* YTe on GaSb(110): ML-r²SCAN with HSE06 band edges (remark: this method failed a lab check) n-type SBH 0.42 eV
* LaSe on SiGe(001): ML-DFT (r2SCAN) specific interface energy γ_i 0.65 J/m2
* Sr21Ca3N16 (P2, #3): ML-DFT (r2SCAN) ε_∞ 6.45
* Sr2FeCoRh2W4 (Fdd2, #43): ML-DFT (r2SCAN) G 51 GPa
* amorphous Si86Ta9Sc5 oxynitride with 35% N: ML-DFT (r2SCAN) (remark: a learned potential made the glass) estimated bandgap with tail states 2.63 eV
* amorphous Sn2Nb2O9 on 4H-SiC: ML-r²SCAN with hybrid band edges (remark: a learned potential made the glass; this method failed a lab check) electron barrier height -0.55 eV
* CdBeTe2 (I-42d, #122), H at an interstitial site: an ML model of the study of a defect (r²SCAN, against HSE06's band edges) (remark: further charges may be stable) ΔE_f of the defect at midgap under optimal growth conditions for its formation 1.78 eV
* NaLi7Ga8Se8S8 (P1, #1), (2-10) facet: ML-DFT (r2SCAN) γ_surf 0.49 J/m2